formula	space group	system	method	result
Sr2Ge	Fm-3m	at 300 K	ML-r2SCAN	κ_lat without phonon-isotope scattering 3.9 W m-1 K-1
ordered Zr0.75Ti0.25O2	No. 121	temperature: 300	ML-r2SCAN	isotopically pure average lattice thermal conductivity at room temperature (r2SCAN, BTE) 3.4 W m-1 K-1
CuScOS	No. 12	at 300 K	ML-r2SCAN	κ_lat without phonon-isotope scattering 2.79 W m-1 K-1
Sr9Hf8Zn3Sn4O36	No. 6	-	ML-r2SCAN	isotopically pure average lattice thermal conductivity at room temperature (r2SCAN, BTE) 2.78 W m-1 K-1
YMg2Cr3S8	No. 14	temperature: 300	ML-r2SCAN	isotopically pure average lattice thermal conductivity at room temperature (r2SCAN, BTE) 7.0 W m-1 K-1
rubidium monouranate	No. 139	-	ML-r2SCAN	isotopically pure average lattice thermal conductivity at room temperature (r2SCAN, BTE) 3.5 W m-1 K-1
dicalcium plumbide	No. 62	-	ML-r2SCAN	isotopically pure average lattice thermal conductivity at room temperature (r2SCAN, BTE) 1.22 W m-1 K-1
Ag2AuPaTe4	No. 111	-	ML-r2SCAN+rVV10	isotopically pure average lattice thermal conductivity at room temperature (r2SCAN, BTE) 0.65 W m-1 K-1
GaOsSbO6	No. 102	at 300 K	ML-r2SCAN	κ_lat without phonon-isotope scattering 27.0 W m-1 K-1
NiGaRhO4	No. 91	at 300 K	ML-r2SCAN+U	κ_lat without phonon-isotope scattering 43 W m-1 K-1
AgCd2AlTe4	No. 121	at 300 K	ML-r2SCAN	κ_lat without phonon-isotope scattering 2.22 W m-1 K-1
Rb2LiPS4	No. 187	at 300 K	ML-r2SCAN+rVV10	κ_lat without phonon-isotope scattering 0.84 W m-1 K-1